Rough figures, taken from calculations and perturbed at random

compound & space group & case & theory & remark & result \\
\hline
SiC & - & 0 state of Pd(i), 4H & approximate r2SCAN & - & migration barrier (within the (0 0 1) plane) 1.06 eV \\
BAs & - & vacancy-mediated Se_As (V_As partner) with charge 0, zinc-blende & approximate HSE06 & In r2SCAN the search met a form with two or more host atoms on other elements' sites, 4.9 eV under the path's top; The r2SCAN search in 64 sites also met a path whose top is at only about 6.1 eV; The program warned of unstable_filling at the lowest form or on the highest hop, so an electronic state may not be the lowest; At the highest saddle the closed shell isn't the lowest electronic state & migration enthalpy (in all three dimensions) 6.88 eV \\
Y2O3 & Ia-3 & interstitially diffusing Si in charge state 0, bixbyite & approximate HSE06 & - & hopping barrier for long-range diffusion (in all three dimensions) 1.2 eV \\
hafnon, HfSiO4 & - & interstitial As carrying total charge +3 & approximate r2SCAN & - & migration barrier (in all three dimensions) 1.23 eV \\
rock-salt TiC & - & interstitially diffusing O & approximate r2SCAN & - & migration enthalpy (in all three dimensions) 4.95 eV \\
CaF2 & - & P_i [+5], fluorite-type & approximate r2SCAN & 7 of the search's elastic bands or relaxations gave no result, which could hide a lower path; In r2SCAN a form with the displaced host atom further from the guest, or the host further rearranged, lies up to 0.1 eV below the lowest compact form; In r2SCAN the search met a form with two or more host atoms on other elements' sites, 2.6 eV under the path's top & hopping barrier for long-range diffusion (in all three dimensions) 2.81 eV \\
WS2 & P63/mmc & migration of interstitial lithium, bulk 2H, charge +1 & approximate r2SCAN & - & hopping barrier for long-range diffusion (within the (0 0 1) plane) 0.54 eV \\
Si & Fd-3m & Sb_Si-V_Si pair carrying total charge +1, diamond-cubic & approximate r2SCAN & - & migration barrier (in all three dimensions) 1.21 eV \\